| crystal | functional | ΔG_seg (bulk → GB) [eV] |
|---|---|---|
| K in Ru at 500 K | ML-r2SCAN | -1.75 |